Surrogate-model predictions

{"compound": "monoclinic HfO2", "space_group": "P21/c", "system": "C at an interstitial site in the first coordination shell of Ba at a site normally held by Hf", "method": "ML-HSE06", "complex binding energy for total charge +2 [eV]": 2.84}
{"compound": "SiC", "space_group": "P63mc", "system": "migration of interstitial I, 4H, charge +3", "method": "ML-r2SCAN", "migration barrier [eV]": 2.88}
{"compound": "α-Al2O3", "space_group": "R-3c", "system": "one Ge atom in place of a host Al atom paired with one Al atom in an interstitial position at nearest-neighbour distance", "method": "surrogate HSE06", "charge-conserving binding energy for Ge_Al(-2) + Al_i(+1) → Ge_Al–Al_i(-1) [eV]": 3.57}
{"compound": "alpha-quartz SiO2", "space_group": "P3221", "system": "C on O's site next to Lu on Si's site", "method": "ML-predicted HSE06", "remark": "shallow levels aren't counted", "depth of the +3/+1 level below the CBM [eV]": 6.21}